crystal  space group  functional  static dielectric constant
Sr3SnS4  Pmmm  ML-DFT-r2SCAN  50.4
cubic Na2BeV2ZnH12  Fm-3m, no. 225  ML-DFT-r2SCAN  14.9